{"compound": "InSe (0001) [P-6m2]/rhombohedral MoS2 (0001) heterojunction", "method": "ML-r2SCAN+rVV10 with HSE06 band edges", "hole barrier from InSe into MoS2 [eV]": 0.1}
{"compound": "trigonal CdAs2O6 (10-12)/cubic Ge (110) heterojunction, coincidence cell 2", "method": "ML-r2SCAN+rVV10 with HSE06 band edges", "hole barrier from CdAs2O6 into Ge [eV]": -3.8}
{"compound": "rhombohedral RbLuS2 (0001)/rhombohedral NiBr2 (0001) heterojunction", "method": "ML-r2SCAN+rVV10 with HSE06 band edges", "hole barrier from RbLuS2 into NiBr2 [eV]": 2.0}
{"compound": "orthorhombic PdSe2 (001)/tetragonal LaSeF (001) heterojunction", "method": "ML-r2SCAN+rVV10 with HSE06 band edges", "hole barrier from PdSe2 into LaSeF [eV]": 1.3}
{"compound": "Fm-3m NaBr(100) on P42/mnm TiO2(100)", "method": "ML-r2SCAN+rVV10 with HSE06 band edges", "hole barrier from NaBr into TiO2 [eV]": 1.1}
{"compound": "C2/m HgCdO2(11-1) on C2/m Ga2O3(100)", "method": "ML-r2SCAN+rVV10 with HSE06 band edges", "hole barrier from HgCdO2 into Ga2O3 [eV]": 1.3}
{"compound": "zircon-type TaBO4 (100)/tetragonal Si3Ge (112) [diamond structure (110)] heterojunction", "method": "ML-r2SCAN+rVV10 with HSE06 band edges", "hole barrier from TaBO4 into Si3Ge [eV]": -4.0}
{"compound": "P-3m1 Nd2O2Se(0001) on Fd-3m ZnRh2O4(100)", "method": "ML-r2SCAN+rVV10 with HSE06 band edges", "remark": "4f levels left out", "hole barrier from Nd2O2Se into ZnRh2O4 [eV]": 0.6}
{"compound": "cubic Y3Al5O12 (110)/cubic GaAs (100) heterojunction", "method": "ML-r2SCAN+rVV10 with HSE06 band edges", "hole barrier from Y3Al5O12 into GaAs [eV]": -3.8}
{"compound": "hexagonal AlN (10-10)/cubic Ge (100) heterojunction", "method": "ML-r2SCAN+rVV10 with HSE06 band edges", "hole barrier from AlN into Ge [eV]": -3.0}
{"compound": "orthorhombic BiInO3 (010)/cubic GaAs (110) heterojunction", "method": "ML-r2SCAN+rVV10 with HSE06 band edges", "hole barrier from BiInO3 into GaAs [eV]": -2.0}
{"compound": "Fd-3m Ca2Ta2O7(110) on Fd-3m ZnGa2O4(110)", "method": "ML-r2SCAN+rVV10 with HSE06 band edges", "hole barrier from Ca2Ta2O7 into ZnGa2O4 [eV]": 1.8}
{"compound": "rock-salt MgO (100)/hexagonal WS2 (0001) heterojunction", "method": "ML-r2SCAN+rVV10 with HSE06 band edges", "hole barrier from MgO into WS2 [eV]": -1.0}
{"compound": "rhombohedral SrCN2 (11-20)/cubic Rb2O (111) heterojunction", "method": "ML-r2SCAN+rVV10 with HSE06 band edges", "hole barrier from SrCN2 into Rb2O [eV]": -0.8}
{"compound": "tetragonal ZrO2 (100)/chalcopyrite AgAlTe2 (110) heterojunction", "method": "ML-r2SCAN+rVV10 with HSE06 band edges", "hole barrier from ZrO2 into AgAlTe2 [eV]": -3.6}
{"compound": "cubic BAs (100)/cubic BaSnO3 (100) heterojunction, coincidence cell 2", "method": "ML-r2SCAN+rVV10 with HSE06 band edges", "hole barrier from BAs into BaSnO3 [eV]": 3.0}
{"compound": "cubic MgSe2 (100)/monoclinic LaTaO4 (001) heterojunction", "method": "ML-r2SCAN+rVV10 with HSE06 band edges", "hole barrier from MgSe2 into LaTaO4 [eV]": 2.5}
{"compound": "tetragonal SnO2 (100)/trigonal MgBe2N2 (0001) heterojunction", "method": "ML-r2SCAN+rVV10 with HSE06 band edges", "hole barrier from SnO2 into MgBe2N2 [eV]": -2.4}
{"compound": "Fm-3m LiCl(100) on P3121 GeO2(10-11)", "method": "ML-r2SCAN+rVV10 with HSE06 band edges", "hole barrier from LiCl into GeO2 [eV]": 1.3}
{"compound": "hexagonal GaS (0001)/chalcopyrite CuAlTe2 (110) heterojunction", "method": "ML-r2SCAN+rVV10 with HSE06 band edges", "hole barrier from GaS into CuAlTe2 [eV]": -0.8}
{"compound": "wurtz-stannite Cu2MgSiS4 (010)/tetragonal HgCdTe2 (100) [zincblende (110)] heterojunction", "method": "ML-r2SCAN+rVV10 with HSE06 band edges", "hole barrier from Cu2MgSiS4 into HgCdTe2 [eV]": -0.6}
{"compound": "rock-salt LiF (100)/tetragonal LiOH (001) heterojunction", "method": "ML-r2SCAN+rVV10 with HSE06 band edges", "hole barrier from LiF into LiOH [eV]": -2.3}
{"compound": "I4/mcm BaTe2(100) on P63mc CdSe(10-10), fit 4", "method": "ML-r2SCAN+rVV10 with HSE06 band edges", "hole barrier from BaTe2 into CdSe [eV]": 1.2}
{"compound": "orthorhombic AlGaN2 (010) [wurtzite (10-10)]/orthorhombic SnS (100) heterojunction", "method": "ML-r2SCAN+rVV10 with HSE06 band edges", "hole barrier from AlGaN2 into SnS [eV]": -1.8}